formula & symmetry & theory & interconnect figure of merit ρλ [×10⁻¹⁶ Ω m²] \\
\hline
Rh2Sr3 & R-3 & ML-DFT (r2SCAN) & 47.5 \\
Sn2Ga & I4/mcm & ML-DFT (r2SCAN) & 8.5 \\
LaAl & P2_1/m & ML-DFT (r2SCAN) & 42.3 \\
Mg5ScS6 & C2/m & ML-r2SCAN+rVV10 & 49.0 \\